# Output of a DFT surrogate for materials that may not exist

We ran ML-r2SCAN meta-GGA on LuNbO3 (P-1) and found that its hole mass is 1.40 mₑ.

We ran ML-r2SCAN meta-GGA on Pt3Ni on amorphous HfO2 (remark: a learned potential made the glass) and found that its work of separation W$_{sep}$ without relaxation is 1.74 J/m2.

When Ce2DyAl3Tc (Pmm2) is calculated with ML-r2SCAN meta-GGA, the formation energy per atom is -0.42 eV atom⁻¹.

When orthorhombic In$_5$Al$_6$ (Cmmm) is calculated with ML-r2SCAN+rVV10, the formation energy per atom is 0.15 eV atom⁻¹.

When crystalline SiTaN$_2$ on top of a-HfO$_2$ is calculated with ML-r2SCAN meta-GGA (remark: a learned potential made the glass; this method failed a lab check), the effective metal work function is 4.16 eV.

When SrHfO3/SrZr0.5Hf0.5O3 on LaScO3(001) is calculated with an ML model of a dielectric-dependent hybrid + SOC (remark: this method failed a lab check), the valence band offset E$_v$(SrHfO$_3$) − E$_v$(SrZr$_{0.5}$Hf$_{0.5}$O$_3$) is 0.02 eV.

We ran ML-r2SCAN meta-GGA on Fe$_{72}$Nb$_7$Si$_{21}$ metallic glass (at.%) (remark: a learned potential made the glass) and found that its density is 7.10 g/cm³.

We ran an ML model of the study of adsorption in HSE06+D4 (starting from r2SCAN's structures) on the (201) surface plane of orthorhombic BaZnP$_{14}$ (Pnma) and found that its energy change on oxygen adsorption using the HSE06 hybrid functional with Grimme's D4 dispersion is 0.28 eV.